Surrogate-model predictions

ML-r2SCAN+rVV10 gives thortveitite-structured Y2Si2O7 (111) covered by Bi (0001) (remark: this method failed a lab check: a work of adhesion's change between two substrates) a work of separation of 0.35 J m-2. ML-r2SCAN+rVV10 gives a MAX-phase Zr2InN (0001)/monoclinic ScAl3N4 (010) [wurtzite (11-20)] stack (remark: this method failed a lab check: work of separation) a work of separation of 2.58 J m-2. ML-r2SCAN+rVV10 predicts that R-3m GaGeTe(0001) on P4/nmm SrHCl(001) has a work of separation of 0.16 J m-2. ML-r2SCAN+rVV10 gives a delafossite PtCoO2 (0001)/D022 NbGa3 (001) stack a work of separation of 5.31 J m-2. ML-r2SCAN+rVV10 gives a tetragonal Pt3Ge (101)/orthorhombic Si2CN4 (100) stack (remark: this method failed a lab check: work of separation) a work of separation of 1.51 J m-2. ML-r2SCAN+rVV10 predicts that a cubic LaZn (111)/hexagonal Ti (0001) stack has a work of separation of 2.74 J m-2. ML-r2SCAN+rVV10 predicts that Fm-3m ZrB12(110) on Fm-3m Ir(111) has a work of separation of 5.76 J m-2. ML-r2SCAN+rVV10 gives a cubic LuRh2 (100)/orthorhombic ScGe (111) stack a work of separation of 3.19 J m-2. ML-r2SCAN+rVV10 predicts that a cubic V3Sb (110)/trigonal GeO2 (01-11) stack (remark: this method failed a lab check: work of separation) has a work of separation of 3.75 J m-2. ML-r2SCAN+rVV10 predicts that Fm-3m MgO(100) on P63/mmc InSe(0001) has a work of separation of 0.29 J m-2. ML-r2SCAN+rVV10 predicts that Fm-3m ThGe(100) on R-3m LiRhO2(0001) (remark: this method failed a lab check: work of separation) has a work of separation of 0.57 J m-2. ML-r2SCAN+rVV10 gives a hexagonal AuSn (10-10)/trigonal BaMg2P2 (10-11) stack (remark: this method failed a lab check: work of separation) a work of separation of 0.87 J m-2. ML-r2SCAN+rVV10 predicts that a hexagonal Ti (10-11)/rhombohedral MgCN2 (11-20) stack (remark: this method failed a lab check: work of separation) has a work of separation of 2.33 J m-2. ML-r2SCAN+rVV10 predicts that a bcc K (100)/cubic Nb3Ge (100) stack has a work of separation of 1.09 J m-2. ML-r2SCAN+rVV10 gives Pm-3m MgAu(110) on P-3m1 SrZn2P2(0001) (remark: this method failed a lab check: work of separation) a work of separation of 1.11 J m-2. ML-r2SCAN+rVV10 predicts that a cubic BaMoO3 (111)/orthorhombic YSi (010) stack has a work of separation of 1.64 J m-2. ML-r2SCAN+rVV10 predicts that a delafossite PtCoO2 (0001)/cubic Li2Se (111) stack (remark: this method failed a lab check: work of separation) has a work of separation of 1.82 J m-2. ML-r2SCAN+rVV10 gives a hexagonal CuS (0001)/rhombohedral MoS2 (0001) stack (remark: this method failed a lab check: work of separation) a work of separation of 0.71 J m-2. ML-r2SCAN+rVV10 predicts that F-43m ScPtSb(110) on Fm-3m PbSe(100) has a work of separation of 1.15 J m-2. ML-r2SCAN+rVV10 gives an orthorhombic Ni3B (010)/rhombohedral Zr3O (0001) stack a work of separation of 5.24 J m-2. ML-r2SCAN+rVV10 gives a tetragonal CuAl2 (110)/fcc Cu (110) stack a work of separation of 3.08 J m-2. ML-r2SCAN+rVV10 predicts that a tetragonal Mo2B (211)/orthorhombic YGe (010) stack has a work of separation of 3.37 J m-2. ML-r2SCAN+rVV10 predicts that an α2-Ti3Al (0001)/tetragonal CuInS2 (103) stack (remark: this method failed a lab check: work of separation) has a work of separation of 3.06 J m-2. ML-r2SCAN+rVV10 gives a trigonal CaMg2Sb2 (0001)/tetragonal CuAlSe2 (110) stack a work of separation of 0.71 J m-2. ML-r2SCAN+rVV10 predicts that a hexagonal SrAg5 (11-21)/brownmillerite-type Ca2Al2O5 (010) stack (remark: this method failed a lab check: work of separation) has a work of separation of 1.14 J m-2. ML-r2SCAN+rVV10 predicts that a fcc Pb (111)/orthorhombic CaTi2O4 (010) stack has a work of separation of 1.29 J m-2. ML-r2SCAN+rVV10 gives AgMg(110) on MoO2(−101) (tugarinovite structure) (remark: this method has passed no lab check, and failed one on pairs that react) a work of separation of 1.76 J m-2. ML-r2SCAN+rVV10 gives a hexagonal MoN (11-20)/rhombohedral NaBiO3 (0001) stack (remark: this method failed a lab check: work of separation) a work of separation of 5.09 J m-2. ML-r2SCAN+rVV10 gives a monoclinic NbSb2 (20-1)/cubic Lu2Ti2O7 (100) stack (remark: this method failed a lab check: work of separation) a work of separation of 0.81 J m-2. ML-r2SCAN+rVV10 gives Fm-3m ThSe(100) on Pnma NiSi(111) a work of separation of 2.4 J m-2. ML-r2SCAN+rVV10 gives a hexagonal MoTe2 (0001)/cubic NaF (100) stack a work of separation of 0.25 J m-2. ML-r2SCAN+rVV10 gives a tetragonal MoSi2 (110)/CaCu5-type ThIr5 (11-21) stack a work of separation of 4.35 J m-2.